Compound; Symmetry; Case; Functional; Remark; Result
Ge(001)/PdSn interface; -; -; ML-DFT (r2SCAN); -; interfacial energy σ 0.79 J/m^2
AlTi4N3(0001) [P63/mmc] on PtIn2(110) [Fm-3m]; -; -; ML-r²SCAN+rVV10; this method failed a lab check; work of separation 3.44 J/m^2
ZnTe(001)/AuZn interface; -; -; ML-r²SCAN with HSE06 band edges; this method failed a lab check; n-type SBH 1.19 eV
BaRu4O8; I4/m; -; ML-DFT (r2SCAN); -; bare plasma frequency ω_pl 1.26 eV
Pt2CuAl; #139; -; ML-r²SCAN+rVV10; -; enthalpy of formation -0.75 eV/atom
InGaAs2(001)/ReO3 interface; -; -; ML-r²SCAN with HSE06 band edges; this method failed a lab check; n-type SBH 0.19 eV
Y4Ru2AuSn; #166; -; ML-DFT (r2SCAN); -; compression modulus 100 GPa
Sc2Si2O7; #227; H at an interstitial site (H(i)); an ML model of the study of a defect (r²SCAN, against HSE06's band edges); further charges may be stable; energy of formation of the defect with the Fermi energy at the gap centre, in the growth limit that favours it 1.81 eV
BaNd2MgO5; #62; -; ML-r²SCAN, quasi-harmonic to first order; -; direction-averaged linear expansion coefficient α_L(300 K) computed with the r2SCAN functional 11.5 ppm/°C
PbSnO3/Ba0.5Sr0.5Sn0.25Ti0.75O3 interface grown on NdScO3(001); -; -; an ML model of a dielectric-dependent hybrid with spin–orbit coupling; this method failed a lab check; ΔE_c (second layer relative to the first layer) -0.05 eV
KNbO3/LaLu0.5Sc0.5O3 interface grown on KNb0.5Sb0.5O3(001); -; -; an ML model of a dielectric-dependent hybrid with spin–orbit coupling; this method failed a lab check; ΔE_v (first layer relative to the second layer) -0.27 eV
InAlP2; #115; Al interstitial migration, ion charge: 3, path: the easiest; ML-r²SCAN on a learned potential's paths; -; barrier height for migration 1.60 eV
SrMgO2; Cmcm; Cl on O's site, in the growth that favours it most; ML-r²SCAN with HSE06 band edges; further charges may be stable; defect formation enthalpy with the Fermi energy at midgap 0.38 eV
Na3FeO3; #2; (010) face, from the bulk band edges; ML-r²SCAN+U; -; valence band maximum below the vacuum level 3.86 eV
CsK2Cu3O5; #58; -; ML-hybrid DFT (HSE06); -; estimated E_gap 2.63 eV
Fm-3m YH2(111) on Pnma BaSi2O5(100); -; -; ML-r²SCAN+rVV10 with HSE06 band edges; this method failed a lab check; n-type SBH 2.08 eV
RbMoTcO7; #31; (010) face; ML-r²SCAN+U+rVV10; -; surface formation energy 0.27 J/m^2
Pb0.5Ca0.5HfO3/Pb0.5Ba0.5SnO3 interface grown on LaScO3(001); -; -; an ML model of a dielectric-dependent hybrid with spin–orbit coupling; this method failed a lab check; ΔE_c (second layer relative to the first layer) -2.29 eV
BaLaZn3; #63; -; ML-DFT (r2SCAN); -; estimated E_gap 0.00 eV
Ti3Mn3NbAs14; #123; -; ML-DFT (r2SCAN); -; compression modulus 96 GPa
BiPt2Si; #180; (11-20) face; ML-DFT (r2SCAN); -; surface formation energy 0.69 J/m^2
SrCu2GeS4; #154; N replacing S (N(S)); ML-hybrid DFT (HSE06); further charges may be stable; charge-state transition level (1-/0) referenced to the VBM 0.58 eV
CdGa2SiP4; #82; -; ML-r²SCAN+rVV10; -; enthalpy of formation -0.36 eV/atom
CsTlO2; #166; Cl replacing O (Cl(O)); ML-r²SCAN with HSE06 band edges; further charges may be stable; charge-state transition level (0/1+) referenced to the VBM 2.01 eV